{"formula": "Zn2Ga2S5", "sg": "C2", "xc": "ML-DFT (r2SCAN)", "electronic permittivity by r2SCAN": 5.45}
{"formula": "Li4ZnN3H3(001) slab", "sg": "Imm2", "xc": "ML-r2SCAN+rVV10", "surface energy [J/m²]": 0.41}
{"formula": "La4NbN4", "sg": "I4/m", "xc": "ML-DFT (PBEsol)", "shear modulus [GPa]": 60}
{"formula": "Y6In23Sb", "sg": "Fm-3m", "case": "Y and In on each other's sites, charge: 0", "xc": "ML-DFT (r2SCAN)", "energy to exchange two nearby atoms [eV]": 1.23}
{"formula": "Cd3Ta2O8", "sg": "Cc", "case": "cadmium hopping between interstitial positions, ion charge: 2, path: the easiest", "xc": "ML-HSE06 on a learned potential's paths", "migration barrier [eV]": 0.56}
{"formula": "GaTa4Se9", "sg": "P3m1", "xc": "ML-DFT (r2SCAN)", "predicted band gap [eV]": 0.00}
{"formula": "PdTe2/BiOBr monolayer junction", "xc": "ML-r2SCAN+rVV10", "unrelaxed work of separation [J/m²]": 0.22}
{"formula": "LaScxIn1−xO3 (x = 0.25)/KTaxSb1−xO3 (x = 0.5) heterojunction grown on La0.5Bi0.5LuO3(001)", "xc": "an ML model of a dielectric-dependent hybrid + SOC", "remark": "this method failed a lab check", "hole barrier from the first layer into the second [eV]": 0.30}
{"formula": "PrScSnTeO4", "sg": "P1", "xc": "ML-DFT (r2SCAN)", "hole mass [m_e]": 0.76}
{"formula": "thorium tritelluride (ThTe3)", "sg": "Cmcm", "case": "(100) face", "xc": "ML-r2SCAN+D4", "work function [eV]": 5.02}
{"formula": "amorphous Al36Si32Sr32 oxide", "xc": "an ML model of a learned potential", "density [g/cm³]": 3.25}
{"formula": "Sr3Zn2Sb3", "sg": "Cmcm", "xc": "ML-r2SCAN+rVV10", "plasma frequency [eV]": 1.34}
{"formula": "WB2 on AlGaAs2(110)", "xc": "ML-r2SCAN with HSE06 band edges", "remark": "this method failed a lab check", "electron barrier [eV]": 0.65}
{"formula": "TlBS3", "sg": "P2_1/c", "xc": "ML-DFT (r2SCAN)", "hole mass [m_e]": 1.50}
{"formula": "(La2O3)0.362(SiO2)0.551(Y2O3)0.087 glass", "xc": "ML-DFT (r2SCAN)", "remark": "a learned potential made the glass", "formation energy [eV/atom]": -3.47}
{"formula": "CaSnO3/K0.5Na0.5SbO3 on KTa0.5Sb0.5O3(001)", "xc": "an ML model of a dielectric-dependent hybrid + SOC", "remark": "this method failed a lab check", "electron barrier from the first layer into the second [eV]": -2.63}
{"formula": "Al0.42Si0.38Ca0.2O0.862N0.485 glass", "xc": "ML-r2SCAN with HSE06's shift", "remark": "a learned potential made the glass; this method failed a lab check", "predicted Tauc gap [eV]": 5.05}
{"formula": "SrCaO2(001) slab", "sg": "C2/m", "case": "from the bulk band edges", "xc": "ML-r2SCAN+U", "ionization energy [eV]": 3.83}
{"formula": "(HfO2)0.421(TeO2)0.409(Al2O3)0.17 glass", "xc": "ML-r2SCAN with HSE06's shift", "remark": "a learned potential made the glass; this method failed a lab check", "predicted Tauc gap [eV]": 4.09}
{"formula": "amorphous Ta48Si42La10 oxide", "xc": "ML-hybrid DFT (HSE06)", "remark": "a learned potential made the glass", "predicted gap with tail states [eV]": 5.05}
{"formula": "cubic HfN(100)/rhombohedral GeTe(11-20) stack, lattice match 2", "xc": "ML-r2SCAN+rVV10 with HSE06 band edges", "remark": "this method failed a lab check", "electron barrier [eV]": 0.48}
{"formula": "RbHf2P3Se8O4", "sg": "C2/c", "xc": "ML-DFT (r2SCAN)", "shear modulus [GPa]": 9.4}
{"formula": "Ta19Si23Te58 glass (at.%)", "xc": "ML-r2SCAN+rVV10", "remark": "a learned potential made the glass", "formation energy [eV/atom]": -0.16}
{"formula": "SrTa2O6", "sg": "Pnma", "case": "neutral O vacancy, O-rich", "xc": "ML-DFT (r2SCAN)", "formation energy [eV]": 6.51}
{"formula": "tetragonal NbRu(111) on fcc Cu(100), lattice match 3", "xc": "ML-r2SCAN+rVV10", "remark": "this method failed a lab check", "work of separation [J/m²]": 3.76}
{"formula": "(In2O3)0.295(Ga2O3)0.22(ZnO)0.303(SnO2)0.182 glass", "xc": "ML-DFT (r2SCAN)", "remark": "a learned potential made the glass", "static dielectric constant": 14.4}
{"formula": "In8P7N", "sg": "P4/m", "xc": "ML-DFT (r2SCAN)", "predicted band gap [eV]": 0.27}
{"formula": "Pd3In7(110) slab", "sg": "Im-3m", "xc": "ML-DFT (r2SCAN)", "work function [eV]": 4.13}
{"formula": "NaBeZn3InS6", "sg": "P1", "xc": "ML-DFT (r2SCAN)", "formation energy [eV per atom]": -1.01}
{"formula": "film of TaPt3 on AlN(000-1)", "xc": "ML-DFT (r2SCAN)", "interface energy [J/m²]": 2.20}
{"formula": "Si1−xGex (x = 0.59375)/Hg0.3125Zn0.6875S0.6875Se0.3125 heterojunction grown on Si0.5Ge0.5(001)", "xc": "ML-HSE06 + SOC", "remark": "this method failed a lab check", "electron barrier from the first layer into the second [eV]": -0.41}
{"formula": "body-centered cubic Nb(110)/tetragonal SrWO4(101) stack, lattice match 3", "xc": "ML-r2SCAN+rVV10 with HSE06 band edges", "remark": "this method failed a lab check", "electron barrier [eV]": 0.95}